Estimated by a model fitted to DFT

α-Al2O3, Cu interstitial beside an O vacancy
functional: ML-estimated HSE06
remark: shallow levels aren't counted
ε(0/-1) referenced to the valence band edge: 6.95 eV

monoclinic HfO2, B_Hf-Lu_Hf pair
functional: ML-predicted HSE06
binding energy (positive if they attract) (B_Hf(-2) + Lu_Hf(-1) → B_Hf–Lu_Hf(-3)): -0.14 eV

SiC [F-43m], Ti migration by the vacancy mechanism, 3C, on Si's site, paired with a vacancy of Si, charge 0
functional: ML-predicted r2SCAN
migration enthalpy: 5.26 eV